The Cl_{O} defect in KCa4(BO3)3 (Ama2) was studied in ML-DD-RSH-CAM (remark: further charges may be stable), where its transition level above valence band (+1/0) equals 6.7 eV.
Vanadium replacing W in W2Si3As3Se4 (P-6) was studied in ML-r2SCAN+rVV10 with HSE06 band edges (remark: further charges may be stable), where its transition level above valence band (+1/0) equals 0.0 eV.
Within ML-DD-RSH-CAM, the Li_{i} defect in barium fluoride (Fm-3m) (remark: further charges may be stable) is found to have a transition level above valence band (+1/0) of 9.0 eV.
Within ML-hybrid DFT (HSE06), the Sr_{Se} defect in NaSnSe3 (P-1) (remark: further charges may be stable) is found to have a transition level above valence band (+1/0) of 1.2 eV.
The Be_{K} defect in KBeP (P4/nmm) was studied in ML-r2SCAN with HSE06 band edges (remark: further charges may be stable), where its transition level above valence band (+1/0) equals 1.4 eV.
Within ML-hybrid DFT (HSE06), the Ba_{P} defect in Ba4P3 (Pbam) (remark: further charges may be stable) is found to have a transition level above valence band (+1/0) of 0.9 eV.
Within ML-hybrid DFT (HSE06), the N_{In} defect in ordered In0.2Al0.8N (C2/m) (remark: further charges may be stable) is found to have a transition level above valence band (+1/0) of 1.6 eV.
The Zr_{Sc} defect in PmScO3 (Pnma) was studied in ML-r2SCAN with HSE06 band edges (remark: further charges may be stable; 4f levels left out), where its transition level above valence band (+1/0) equals 5.4 eV.
Within ML-hybrid DFT (HSE06), the Gd_{Pb} defect in calcium hexafluoroplumbate (Fm-3m) (remark: further charges may be stable; 4f levels left out) is found to have a transition level above valence band (+1/0) of 1.0 eV.
Within ML-hybrid DFT (HSE06), the Cl_{Se} defect in Cu2HgGeSeS3 (Cm) (remark: further charges may be stable) is found to have a transition level above valence band (+1/0) of 0.9 eV.
Within ML-hybrid DFT (HSE06), the As_{S} defect in ordered ZnSe0.5S0.5 (P3m1) (remark: further charges may be stable) is found to have a transition level above valence band (+1/0) of 0.2 eV.
The Sr_{Rb} defect in Rb2Pd3Se4 (Fddd) was studied in ML-DD-RSH-CAM (remark: further charges may be stable), where its transition level above valence band (+1/0) equals 1.7 eV.
Within ML-DD-RSH-CAM, the Cl_{O} defect in lithium peroxide (Cmce) (remark: further charges may be stable) is found to have a transition level above valence band (+1/0) of 2.8 eV.
Cl on O's site in B6O (R-3m) was studied in ML-r2SCAN with HSE06 band edges (remark: further charges may be stable), where its transition level above valence band (+1/0) equals 2.6 eV.
The Fe_{Zn} defect in ordered Mg0.5Zn0.5Se (R3m) was studied in ML-r2SCAN+rVV10 with HSE06 band edges (remark: further charges may be stable), where its transition level above valence band (+1/0) equals 0.8 eV.
The S_{i} defect in Cd5Ti3S11 (P-1) was studied in ML-r2SCAN with HSE06 band edges (remark: further charges may be stable), where its transition level above valence band (+1/0) equals 0.5 eV.
Within ML-r2SCAN+rVV10 with HSE06 band edges, Se on P's site in Sr3P4 (Fdd2) (remark: further charges may be stable) is found to have a transition level above valence band (+1/0) of 0.6 eV.
Vanadium replacing Mg in AgMgGaSe3 (Cm) was studied in ML-DD-RSH-CAM (remark: further charges may be stable), where its transition level above valence band (+1/0) equals 0.6 eV.
Within ML-r2SCAN with HSE06 band edges, the Ni_{Mo} defect in Sr2CdMoO6 (P2_1/c) (remark: further charges may be stable) is found to have a transition level above valence band (+1/0) of 1.0 eV.
The V_{O} defect in Y2Hf2O5Se2 (I4/mmm) was studied in ML-DD-RSH-CAM (remark: further charges may be stable), where its transition level above valence band (+1/0) equals 1.7 eV.
Within ML-hybrid DFT (HSE06), the As_{i} defect in Be2ZnAs2 (Cmc2_1) (remark: further charges may be stable) is found to have a transition level above valence band (+1/0) of 0.3 eV.
I on P's site in RhP2 (P21/c) was studied in ML-hybrid DFT (HSE06) (remark: further charges may be stable), where its transition level above valence band (+1/0) equals 0.7 eV.
Within ML-hybrid DFT (HSE06), the Cd_{Li} defect in Li2CdGeS4 (Pmn2_1) (remark: further charges may be stable) is found to have a transition level above valence band (+1/0) of 3.2 eV.
Within ML-hybrid DFT (HSE06), the H_{i} defect in SiAs4Se8 (F-43m) (remark: further charges may be stable) is found to have a transition level above valence band (+1/0) of 1.0 eV.
Within ML-r2SCAN+rVV10 with HSE06 band edges, interstitial H in RbCuS (Cmcm) (remark: further charges may be stable) is found to have a transition level above valence band (+1/0) of 0.8 eV.
Cr on Cu's site in Cu2BeSiSe4 (I-42m) was studied in ML-hybrid DFT (HSE06) (remark: further charges may be stable), where its transition level above valence band (+1/0) equals 0.5 eV.
The Th_{O} defect in ThTiO4 (I4_1/amd) was studied in ML-r2SCAN with HSE06 band edges (remark: further charges may be stable), where its transition level above valence band (+1/0) equals 4.2 eV.
The S_{O} defect in NaDyO2 (C2/c) was studied in ML-hybrid DFT (HSE06) (remark: further charges may be stable; 4f levels left out), where its transition level above valence band (+1/0) equals 0.9 eV.
Within ML-r2SCAN+rVV10 with HSE06 band edges, the In_{Cd} defect in ordered Cd0.75Zn0.25Se (P-43m) (remark: further charges may be stable) is found to have a transition level above valence band (+1/0) of 1.7 eV.
Within ML-hybrid DFT (HSE06), the Ga_{i} defect in ordered In1.5Ga0.5Se2.25S0.75 (Fm-3m) (remark: further charges may be stable) is found to have a transition level above valence band (+1/0) of 1.1 eV.
The Cl_{O} defect in barytocalcite Ba0.5Ca0.5CO3 was studied in ML-hybrid DFT (HSE06) (remark: further charges may be stable), where its transition level above valence band (+1/0) equals 3.5 eV.
The V_{O} defect in hafnium molybdate (P2_13) was studied in ML-DD-RSH-CAM (remark: further charges may be stable), where its transition level above valence band (+1/0) equals 5.7 eV.